However they are worded, all statements below give machine-learned estimates of the named method's results, not calculations or measurements. Some random noise has been added.

[ML-HSE06] The defect-defect binding energy for a complex of substitutional Al on the Ge site and substitutional La on the Si site at nearest-neighbour separation in SiGe, ordered as zinc blende (the real alloy is random) (remark: all defects neutral) is 0.89 eV.
We consider N on a host lattice site at the boundary between Si(001) and a film of Mo3Ga (remark: an idealized interface), for which the ML-r2SCAN best-site segregation energy (interface minus semiconductor interior) is -2.3 eV.
We report the ML-r2SCAN best-site segregation energy (interface minus semiconductor interior) for substitutional Sn on the Si site at the interface that Si(001) forms with Sb (arsenic type) (remark: an idealized interface) as -0.4 eV.
Entry for the Tl(0001)/MoB2(01-12) (rhombohedral MoB2 structure) junction incorporating Cl at a coverage of 1.50 ML (remark: this method has passed no lab check, and failed one on pairs that react): ML-r2SCAN+rVV10 relaxed work of separation (cost per unit area of detaching the film, with the impurity on the more favourable face) = about 2.3 J/m².
For the nearest-neighbour configuration of an interstitial Mn atom and Hf substituting for Si in Si, the association energy (energy released on pairing, with all species neutral) expected from ML-HSE06 is 1.5 eV.
Result for MoC(10-11) (tungsten carbide structure) coated with K(110), with 9.1 N atoms per square nanometre at the boundary (remark: this method has passed no lab check, and failed one on pairs that react), ML-r2SCAN+rVV10 level, relaxed work of adhesion: about 1.99 J/m2.
The ML-HSE06 prediction for the defect binding energy (pair and separate parts all uncharged, positive means bound) of a defect pair in InP (F-43m) with substitutional H on the P site next to interstitial C is 3.3 eV.
ML-r2SCAN+rVV10 | a layer of Ag(111) on a substrate of Si2N2O(010) (sinoite structure) with H impurities at 1.3e15 cm⁻² sandwiched between them (remark: this method failed its lab check) | film-substrate work of separation (including relaxation, with the impurity remaining on the surface where it is more stable) | 0.3 J/m2
